Estimates, from a fitted model

For each compound: ML-estimated mean atomic volume [Å³]; ML-estimated Young modulus [GPa]; ML-estimated θ_D [K]; ML-estimated highest Γ-point phonon frequency [wavenumbers]
TbMg2Tl: 24.0, 69, 230, 211
KHf2AgF11: 15.40, 42.4, 231, 694
K2Li5B7O14: 10.56, 68, 505, 1522
MgErCuS3 [Pnma]: 19.32, 89, 309, 337
NaPH3C1.92Ge0.08N3O4: 10.63, 36.2, 374, 3291
In2B3Sb5O20: 11.40, 168, 469, 1133
Cs2ReH9: 15.62, 15.7, 161, 1973
Lu5Au2Se2: 23.1, 91, 191, 179
TlH2B3S: 14.13, 23.8, 200, 2789
Sm3TaO7: 13.94, 197, 421, 824
Ba2Nb6Se2O21: 14.55, 116, 372, 954
TlCoSe2: 22.0, 54, 179, 271
La2Au3Ge6 [Cmcm]: 20.6, 98, 240, 220
Cs2AgCoF6: 17.28, 42.5, 216, 506
Li2Cd2W3O12: 12.99, 81, 298, 939
Pr2Ag3Sn6: 24.5, 81, 219, 184
TiP2: 14.40, 238, 641, 445
Dy4Sb3 [I-43d]: 27.0, 92, 219, 184
V2Co2H13C6N3O11: 10.09, 41.7, 362, 3070
Rb6TiAg2Se4S2: 32.6, 24.5, 155, 361
SmH2PSe3: 20.6, 40.2, 212, 1557
K6Nb8As5O35 [R32]: 15.17, 93, 384, 1027
BaPrPb2O6: 15.61, 140, 328, 614
CdH5IN3C5O2: 13.01, 18.4, 215, 3123